Estimated by a model fitted to DFT

Formula  Case  Method  Result
wurtzite GaN  nearest-neighbor pair of a Co atom at an interstitial site and a Mo atom occupying a Ga site  surrogate HSE06  binding energy (positive if they attract) (between neutral defects) 0.84 eV
wurtzite ZnO  Nb on the Zn site paired with a V_Zn vacancy  ML-HSE06  stabilization energy of the pair in Nb_Zn(+3) + v_Zn(-2) → Nb_Zn–v_Zn(+1) 3.26 eV